# Approximate values from a learned model for real and hypothetical materials

formula  functional  work of separation without relaxation [J m-2]
monolayer GaS on Ir(100)  ML-r²SCAN+rVV10  1.44
monolayer WS$_{2}$/Rh(100)  ML-r²SCAN+rVV10  1.66
monolayer SnS on Ga(010)  ML-r²SCAN+rVV10  0.96
monolayer MoSi$_{2}$N$_{4}$/Al(100)  ML-r²SCAN+rVV10  0.30
monolayer h-BN/ZrSiS  ML-r²SCAN+rVV10  0.28
monolayer WSSe (Se side down) on Ru(10-11)  ML-r²SCAN+rVV10  1.33
monolayer SnS/HfSiS  ML-r²SCAN+rVV10  0.35
monolayer WSSe (S side down)/CoSi$_{2}$(111)  ML-r²SCAN+rVV10  0.38
monolayer ZrSe2 on Ti(10-11)  ML-r²SCAN+rVV10  2.79
monolayer PtSe$_{2}$/NbS$_{2}$  ML-r²SCAN+rVV10  0.32
monolayer HfSe2 on RuO2(110)  ML-r²SCAN+rVV10  0.32
monolayer Bi$_{2}$Te$_{3}$/Bi(01-12)  ML-r²SCAN+rVV10  0.35
monolayer InSe/ZrSiS  ML-r²SCAN+rVV10  0.30
monolayer ZrS$_{2}$/RuO$_{2}$(110)  ML-r²SCAN+rVV10  0.32
monolayer WSSe (S side down)/PdTe$_{2}$  ML-r²SCAN+rVV10  0.28
monolayer BiOCl/Fe(110)  ML-r²SCAN+rVV10  0.65